Estimated by a model fitted to DFT

| formula | functional | work of separation [J/m²] |
|---|---|---|
| Pm-3n Nb3Ge(111) on P4/mmm MnPd(110) | estimated r²SCAN+rVV10 | 3.3 |
| TiSi2(010) [Cmcm] on a rhombohedral Ni3Se2(01-12) substrate | estimated r²SCAN+rVV10 | 2.3 |
| orthorhombic Co2Si(100) on a β-W(100) substrate | estimated r²SCAN+rVV10 | 6 |
| P63/mmc TiSe(10-10) on P63/m Nb3Se4(11-20) | estimated r²SCAN+rVV10 | 0.5 |
| R-3m ScAlCO(01-12) on Pca21 ZrO2(100) | estimated r²SCAN+rVV10 | 1.3 |
| cubic Ge(100) on a tetragonal LaOCl(001) substrate | estimated r²SCAN+rVV10 | 0.4 |
| fcc Cu(111) on a cubic LaSn3(110) substrate | estimated r²SCAN+rVV10 | 2 |
| orthorhombic LaYO3(100) on a double perovskite Ca3WO6(001) substrate | estimated r²SCAN+rVV10 | 1.4 |